These calculated values have been blurred a little, so none is exact

cubic In2O3, complex of Si at an In site and a V_O vacancy; approximate HSE06; binding energy when E_F lies at mid-gap: 0.43 eV
CuAu-I ordered InGaAs2 (space group P-4m2), Zn at a site normally held by Ga paired with a vacancy on the As sublattice at nearest-neighbour distance, an ordered alloy; approximate HSE06; binding energy of the complex formed via Zn_Ga(-1) + v_As(+1) + 2 h⁺ → Zn_Ga–v_As(+2): 0.69 eV